Estimated by a model fitted to DFT

{"compound": "I4/mmm Y2BiO2(001) on Fd-3m La2Sn2O7(100)", "method": "surrogate r2SCAN+rVV10", "remark": "this method failed a lab check: work of separation", "work per unit area to separate the interface into two free surfaces [J/m^2]": 3.19}
{"compound": "rhombohedral Bi4Te3(10-14)/antifluorite K2S(111)", "method": "surrogate r2SCAN+rVV10", "work per unit area to separate the interface into two free surfaces [J/m^2]": 0.33}